| crystal | space group | case | method | ionization potential [eV] |
|---|---|---|---|---|
| CaHfF6 | Fm-3m | (100) surface, from the bulk band edges | ML-r2SCAN meta-GGA | 10.35 |